Estimated by a model fitted to DFT

Crystal & Theory & Remark & Work of separation [J/m2] \\
\hline
bcc W(110) with a tetragonal Ni2B(110) overlayer & surrogate r²SCAN+rVV10 & - & 5.22 \\
orthorhombic SrHfO3(010) with a cubic Fe3O4(100) overlayer & surrogate r²SCAN+rVV10 & this method failed a lab check: work of separation & 2.23 \\
cubic LaTe(100) with a monoclinic TaSe3(001) overlayer & surrogate r²SCAN+rVV10 & - & 1.5 \\
Ni(111) on top of LaPO4(001) (monazite type) & surrogate r²SCAN+rVV10 & this method failed a lab check: a work of adhesion's change between two substrates & 0.94 \\
cubic Si(110) with a C49 ZrSi2(010) overlayer & surrogate r²SCAN+rVV10 & this method failed a lab check: work of separation & 2.87 \\
Pnma Sb2Se3(101) on Pnma CsPbBr3(010) & surrogate r²SCAN+rVV10 & - & 0.24 \\
tetragonal HfSiS(001) with a C15 YNi2(111) overlayer & surrogate r²SCAN+rVV10 & - & 1.93 \\
C49 ZrSi2(021) with a rhombohedral LiPb(11-20) overlayer & surrogate r²SCAN+rVV10 & - & 1.22 \\
orthorhombic Ba5Sb4(100) with a bcc Mo(100) overlayer & surrogate r²SCAN+rVV10 & this method failed a lab check: work of separation & 2.12 \\
Pm-3m ScRh3(100) on R32 Ni3Se2(10-11) & surrogate r²SCAN+rVV10 & - & 2.62 \\
Zn(0001) on top of Bi2O3(010) (bismite type) & surrogate r²SCAN+rVV10 & this method failed a lab check: a work of adhesion's change between two substrates & 0.53 \\
SiC(111)B (F-43m) with a tetragonal ZrO2(101) overlayer & surrogate r²SCAN+rVV10 & - & 2.25 \\
cubic SrF2(110) with an orthorhombic BaPdS2(110) overlayer & surrogate r²SCAN+rVV10 & - & 0.64 \\
Fm-3m ZrO2(111) on F-43m InSb(111)A & surrogate r²SCAN+rVV10 & - & 0.43 \\
K(110) on top of ThO2(110) (fluorite type) & surrogate r²SCAN+rVV10 & this method failed a lab check: a work of adhesion's change between two substrates & 0.55 \\
orthorhombic HfSi(210) with a fcc Co(110) overlayer & surrogate r²SCAN+rVV10 & - & 4 \\
tetragonal ZrO2(001) with an AuCu3-type TmIn3(100) overlayer & surrogate r²SCAN+rVV10 & this method failed a lab check: work of separation & 1.36 \\
Td-WTe2(001) with a hexagonal Hf5Si3(10-11) overlayer & surrogate r²SCAN+rVV10 & - & 1.26 \\
cubic FeCo(110) with a hexagonal NiSb(10-10) overlayer & surrogate r²SCAN+rVV10 & - & 2.27 \\
Pm-3m Ni3Si(110) on F-43m CdS(110) & surrogate r²SCAN+rVV10 & this method failed a lab check: work of separation & 2.12 \\
hexagonal YB2(11-20) with a delafossite PtCoO2(11-20) overlayer & surrogate r²SCAN+rVV10 & - & 2.98 \\
trigonal SiO2(01-11) with a cubic V3Si(100) overlayer & surrogate r²SCAN+rVV10 & this method failed a lab check: work of separation & 2.35 \\
Fm-3m HoTe(100) on Pm-3m Ca3SnO(100) & surrogate r²SCAN+rVV10 & this method failed a lab check: work of separation & 0.84 \\
Pnma Nb2C(011) on Pmc21 AlInN2(100) [wurtzite (11-20)] & surrogate r²SCAN+rVV10 & this method failed a lab check: work of separation & 2.85 \\